Estimates for ideal, clean interfaces

cubic NiAl(110)/hexagonal HfB2(11-20) / surrogate r2SCAN+rVV10 / work of separation 3.63 J/m²